Neural-network predictions for known or invented materials (not simulated directly).

Task: estimate the ML-r²SCAN result for Sc2AsSb [P63/m, no. 176].
Answer: compression modulus 71 GPa

Q: What does ML-r²SCAN give for Al3BeZr2 [R-3m, no. 166]?
A: The average linear thermal expansivity at room temperature is 8 ×10⁻⁶ K⁻¹.

Q: What does ML-GGA-PBEsol give for SnGe [P6/mmm, no. 191]?
A: The compression modulus is 54 GPa.

Task: estimate the ML-r²SCANh result for GaLiTe2 [I-42d, no. 122].
Answer: high-frequency dielectric constant 6.2